Estimated by a model fitted to DFT

At the ML-predicted r²SCAN+rVV10 level, tetragonal Bi2O2Se (103) covered by rhombohedral NiS (10-11) (remark: this method failed a lab check: work of separation) shows an interfacial work of separation of 0.67 J m-2.
According to ML-predicted r²SCAN+rVV10, hexagonal Nb3Se4 (10-10) covered by cubic FeCo (110) has an interfacial work of separation of 1.96 J m-2.
According to ML-predicted r²SCAN+rVV10, cubic RuSi (100) covered by rhombohedral InSe (0001) has an interfacial work of separation of 0.81 J m-2.
At the ML-predicted r²SCAN+rVV10 level, P-3m1 Mg3Sb2(10-11) on F-43m ZnTe(100) shows an interfacial work of separation of 0.59 J m-2.
At the ML-predicted r²SCAN+rVV10 level, Bi(0001) on VC(110) (rock salt structure) (remark: this method has passed no lab check, and failed one on pairs that react) shows an interfacial work of separation of 1.4 J m-2.
According to ML-predicted r²SCAN+rVV10, cubic Pt (111) covered by tetragonal TiAlN2 (110) [rock salt (100)] has an interfacial work of separation of 3.33 J m-2.
According to ML-predicted r²SCAN+rVV10, monoclinic MnPS3 (001) covered by orthorhombic Pt2Ge3 (100) (remark: this method failed a lab check: work of separation) has an interfacial work of separation of 0.85 J m-2.
According to ML-predicted r²SCAN+rVV10, P4/mmm TiAl(001) on C2/m As2Te3(100) (remark: this method failed a lab check: work of separation) has an interfacial work of separation of 3.44 J m-2.
According to ML-predicted r²SCAN+rVV10, P4/nmm Ta2Se(001) on P4/mcc TaTe4(100) has an interfacial work of separation of 0.36 J m-2.
At the ML-predicted r²SCAN+rVV10 level, hexagonal Ti2GaN (10-10) covered by cubic Co (100) shows an interfacial work of separation of 2.59 J m-2.
At the ML-predicted r²SCAN+rVV10 level, W (111) [Pm-3n] covered by tetragonal CoPt (100) shows an interfacial work of separation of 5.74 J m-2.
According to ML-predicted r²SCAN+rVV10, cubic CoSi2 (110) covered by cubic Nb3Pt (100) has an interfacial work of separation of 4.24 J m-2.
At the ML-predicted r²SCAN+rVV10 level, orthorhombic WTe2 (001) covered by cubic PrH2 (111) shows an interfacial work of separation of 0.8 J m-2.
According to ML-predicted r²SCAN+rVV10, tetragonal LaOF (101) covered by cubic Fe3Si (111) (remark: this method failed a lab check: work of separation) has an interfacial work of separation of 1.73 J m-2.
At the ML-predicted r²SCAN+rVV10 level, cubic HfIr3 (111) covered by cubic Ag (100) shows an interfacial work of separation of 3.04 J m-2.
At the ML-predicted r²SCAN+rVV10 level, cubic ZnGa2O4 (111) covered by monoclinic CuAl (001) (remark: this method failed a lab check: work of separation) shows an interfacial work of separation of 2.65 J m-2.
According to ML-predicted r²SCAN+rVV10, P4/nmm LaCuOSe(100) on Fm-3m CaSe(100) has an interfacial work of separation of 0.73 J m-2.
At the ML-predicted r²SCAN+rVV10 level, P6/mmm SrAg5(10-10) on Im-3m Ta(110) shows an interfacial work of separation of 2.61 J m-2.
At the ML-predicted r²SCAN+rVV10 level, rhombohedral KBiS2 (10-14) covered by orthorhombic Ga (111) (remark: this method failed a lab check: work of separation) shows an interfacial work of separation of 0.81 J m-2.
According to ML-predicted r²SCAN+rVV10, P4/mmm NbRu(110) on P41212 SiO2(101) (remark: this method failed a lab check: work of separation) has an interfacial work of separation of 2.93 J m-2.
According to ML-predicted r²SCAN+rVV10, the molybdenum disilicide-type WSi2 (110)/Au (001) interface (remark: this method has passed no lab check, and failed one on pairs that react) has an interfacial work of separation of 2.68 J m-2.
According to ML-predicted r²SCAN+rVV10, R-3m CaGa2As2(10-14) on R-3m RbTmO2(10-14) has an interfacial work of separation of 0.85 J m-2.
At the ML-predicted r²SCAN+rVV10 level, cubic MgSc2S4 (110) covered by orthorhombic Au2O3 (010) shows an interfacial work of separation of 1.63 J m-2.
At the ML-predicted r²SCAN+rVV10 level, orthorhombic TlF (100) covered by HfO2 (011) [Pbca] shows an interfacial work of separation of 0.64 J m-2.
According to ML-predicted r²SCAN+rVV10, rhombohedral MgPSe3 (0001) covered by trigonal PdTe2 (0001) (remark: this method failed a lab check: work of separation) has an interfacial work of separation of 0.24 J m-2.
According to ML-predicted r²SCAN+rVV10, orthorhombic TaVO5 (100) covered by tetragonal Sn (110) (remark: this method failed a lab check: work of separation) has an interfacial work of separation of 0.42 J m-2.
At the ML-predicted r²SCAN+rVV10 level, orthorhombic PtGe2 (010) covered by cubic TmMg (100) shows an interfacial work of separation of 3.25 J m-2.
According to ML-predicted r²SCAN+rVV10, hexagonal YCo5 (10-10) covered by cubic ScRh3 (100) has an interfacial work of separation of 4.16 J m-2.
According to ML-predicted r²SCAN+rVV10, hexagonal K3Bi (0001) covered by orthorhombic Ni2Si (001) (remark: this method failed a lab check: work of separation) has an interfacial work of separation of 0.99 J m-2.
According to ML-predicted r²SCAN+rVV10, cubic PrB6 (111) covered by hexagonal Re (0001) has an interfacial work of separation of 3.35 J m-2.
According to ML-predicted r²SCAN+rVV10, tetragonal NbTe4 (100) covered by cubic Nb (100) has an interfacial work of separation of 2.77 J m-2.
At the ML-predicted r²SCAN+rVV10 level, I4/mcm Nb5Si3(101) on R-3c CaCO3(10-11) (remark: this method failed a lab check: work of separation) shows an interfacial work of separation of 1.02 J m-2.